amorphous Ti oxynitride with 33% N by ML-r²SCAN+rVV10 (remark: a learned potential made the glass) → Young's modulus 157 GPa